Q: What does ML-r²SCAN give for the largely disordered PbTi–ZrO<sub>2</sub> interface (remark: a learned potential made the glass; this method failed a lab check)?
A: The effective work function is 3.74 eV.

Q: What does ML-BEEF-vdW, on RPBE's structures give for a (0001) slab of magnesium niobium oxide Mg<sub>4</sub>Nb<sub>2</sub>O<sub>9</sub> in P-3c1, trigonal?
A: The adsorption energy of O by BEEF-vdW is 2.98 eV.

Task: estimate the ML-r²SCAN result for the crystalline CrV–Al<sub>2</sub>O<sub>3</sub> interface (remark: a learned potential made the glass; this method failed a lab check).
Answer: effective work function 4.00 eV

Q: What does ML-HSE give for C vacancy in AgC3O4N in Pbca (remark: further charges may be stable)?
A: The transition level above valence band (0/-1) is 1.40 eV.

Q: What does ML-r²SCAN give for the Ba-Sr-Ag-In compound BaSrAgIn in Amm2, orthorhombic?
A: The plasma frequency is 2.84 eV.

Task: estimate the ML model of a dielectric-dependent hybrid+SOC result for the SrZrO<sub>3</sub>/SrSnO<sub>3</sub> heterojunction, pseudomorphic on Ba<sub>0.5</sub>Sr<sub>0.5</sub>TiO<sub>3</sub>(001) (remark: this method failed a lab check).
Answer: hole barrier from the first layer into the second 0.25 eV

Q: What does ML-r²SCAN give for a (10-1) slab of lithium selenide Li<sub>3</sub>Se<sub>4</sub> in C2/m, monoclinic?
A: The surface energy is 0.21 J/m2.

Task: estimate the ML-r2SCAN+U result for MnSnP<sub>4</sub>F<sub>24</sub> in P-4m2, tetragonal.
Answer: energy of formation -2.87 eV/atom

Task: estimate the ML-r²SCAN result for non-crystalline Zr–Ta–Hf–Si–O (10.7 at.% Zr, 10.7 at.% Ta, 6 at.% Hf, 4.1 at.% Si and 68.5 at.% O) (remark: a learned potential made the glass).
Answer: static dielectric constant 17.2

Q: What does ML-r2SCAN+rVV10 give for Tl<sub>2</sub>Te<sub>14</sub>Pd<sub>3</sub> in Ama2, orthorhombic?
A: The bulk modulus is 32.5 GPa.

Task: estimate the ML-HSE result for Ba<sub>2</sub>TaNO<sub>3</sub> in P2<sub>1</sub>/c, monoclinic.
Answer: electronic permittivity 4.45

Task: estimate the ML-r²SCAN result for amorphous SiO<sub>2</sub>/HfO<sub>2</sub> with a mixed-oxide dipole layer (75% Te, 25% Ti) (remark: a learned potential made the glass; this method failed a lab check; the HfO2 is largely crystalline).
Answer: threshold shift -0.784 V